Rough figures, taken from calculations and perturbed at random

wurtzite GaN, complex of C on the Ga site and a Ga vacancy by approximate HSE06 -> complex binding energy for total charge 0 2.2 eV
sapphire (Al2O3), Hf on Al's site next to N on O's site by approximate HSE06 -> defect-pair binding energy for Hf_Al(0) + N_O(-1) → Hf_Al–N_O(-1) 0.49 eV
ferroelectric orthorhombic HfO2, 1NN complex of a single N atom replacing O with an empty O lattice site by approximate HSE06 (remark: a level of N_O–v_O may be missing) -> charge-neutral pair binding energy 3.03 eV
hafnon (HfSiO4), Al on Si's site next to P on Si's site by approximate HSE06 -> binding energy (attraction positive) for Al_Si(0) + P_Si(+1) → Al_Si–P_Si(+1) 0.12 eV
4H-SiC, substitutional boron on the carbon sublattice next to a carbon vacancy by approximate HSE06 -> pair binding energy for a Fermi level at the valence band's top 0.33 eV
beta-Ga2O3, iron atom occupying a gallium site beside calcium at a gallium site by approximate HSE06 -> energy released by the reaction Ca_Ga(0) + Fe_Ga(+1) → Ca_Ga–Fe_Ga(+1) 0.91 eV
α-quartz SiO2, complex of the P_Si substitutional defect and substitutional N on the O site at nearest-neighbour separation by approximate HSE06 -> binding energy (positive if they attract) (between neutral defects) 5.09 eV
bixbyite In2O3, O vacancy beside substitutional N on the O sublattice by approximate HSE06 (remark: the host may rearrange around N_O–v_O(+6); N_O–v_O(+6) may not be converged; the host may rearrange around N_O–v_O(+4)) -> thermodynamic charge transition level (+6/+4) from the valence band 0.77 eV